Estimated by a model fitted to DFT

compound	case	theory	binding energy E_b (neutral pair from neutral constituents, energy cost of separating the pair) [eV]
B1 MgO	H interstitial next to substitutional C on the O site	ML-predicted HSE06	4.64